Estimates, from a fitted model

Each compound, then its ML-estimated lattice parameter [nm]
tetragonal As4 Ge8 Y1 [I4/mmm] 0.692
tetragonal As1 Fe1 Lu1 O1 [P4/nmm] 0.3812
hexagonal Be1 Cu1 Sb1 [P6_3/mmc] 0.4433
tetragonal Ge3 V1 [I4/mmm] 0.4924
rhombohedral H6 Li1 Mn3 O24 S8 [R-3] 0.978
Ba(OsBi3)4 [Im-3] 0.985
tetragonal Co1 Dy2 La4 Si2 [I4/mmm] 0.908
cubic LiMn1.3Ti0.7O4 [Fd-3m] 0.852